Estimated by a model fitted to DFT

At the ML-predicted HSE06 level, a chlorine substitutional complexed with a germanium substitutional in Si (remark: shallow levels aren't counted) shows a transition level above valence band (+1/0) of 0.96 eV.
At the estimated HSE06 level, copper incorporated on the silicon sublattice complexed with germanium incorporated on the silicon sublattice in alpha-quartz SiO2 (remark: shallow levels aren't counted) shows a transition level above valence band (+1/0) of 0.26 eV.
At the ML-predicted HSE06 level, aluminum incorporated on the cadmium sublattice complexed with a tellurium vacancy defect in CdTe shows a binding energy (positive if they attract) (Al_Cd(+1) + v_Te(0) → Al_Cd–v_Te(+1)) of 0 eV.
According to estimated HSE06, fluorine incorporated on the oxygen sublattice complexed with lithium incorporated on the indium sublattice in bixbyite In2O3 (space group Ia-3) has a binding energy (positive if they attract) (F_O(+1) + Li_In(-2) → F_O–Li_In(-1)) of 1.34 eV.